| crystal | functional | remark | result |
|---|---|---|---|
| Ir₃Ge₇ (100) on top of PbSe (111), fit 3 | ML-r2SCAN+rVV10 with HSE06 band edges | this method failed a lab check | electron barrier -0.04 eV |
| Pd–Si–Sb–Se glass (19 at.% Pd, 18 at.% Si, 13 at.% Sb and 50 at.% Se) | ML-r2SCAN+D3 | a learned potential made the glass | predicted gap without tail states 1.77 eV |